# Surrogate-model predictions for known or invented materials (not first-principles results)

- Sr2C3 in No. 43, (011) face: ML-RPBE E_ads(N) from RPBE 0.19 eV
- Hf2GeSb in P63/mmc, (11-20) surface: ML-BEEF-vdW, on RPBE's structures OOH adsorption energy (BEEF-vdW) 1.50 eV
- Pd3Zn2 in No. 164, (0001) face: ML-r²SCAN H adsorption energy (r2SCAN) -0.29 eV
- Mg2ScZnCu5 in No. 221, (110) face: ML-r²SCAN ΔE_CO* (r2SCAN) -1.53 eV
- CrZr in Cmmm, (041) surface: an ML model of the study of adsorption in HSE06+D4 (starting from r2SCAN's structures) HSE06-D4 adsorption energy of CO -3.31 eV
- Ca2Cu2Ge3 in Cmcm, (130) surface: ML-RPBE E_ads(H) from RPBE -0.20 eV
- Mo3Al2Ga4 in No. 5, (100) face: ML-RPBE E_ads(N) from RPBE -0.58 eV
- ScNi5Si2 in No. 71, (100) face: ML-RPBE E_ads(O) from RPBE -1.16 eV